According to ML-r2SCAN, the (50-1) surface of K2SnF8 [C2/m] has a surface energy per unit area of 0.14 J/m^2. According to ML-r2SCAN with HSE06 band edges, a vacancy on the P sublattice in Ca₁₀Mg₃ZnP₁₂ [C2/c, #15] (remark: further charges may be stable) has a trap level Et − Ev (0/1-) of 1.15 eV. At the ML-r2SCAN level, the (10-14) surface plane of ordered Zr₀.₅Ti₀.₅S [R-3m, #166] shows a ΔE_ads(OOH) at the r²SCAN level of 2.29 eV. According to ML-r2SCAN+rVV10 with HSE06 band edges, Pnma Cr3C(011) on P21/c HfO2(10-1) (remark: this method failed a lab check) has a Schottky barrier to the conduction band of 1.62 eV.